# Learned estimates of DFT results (not simulated directly)

When DyNiGa2 (Cmcm) is calculated with ML-r²SCAN, the reflectance (650 nm) is 56 %.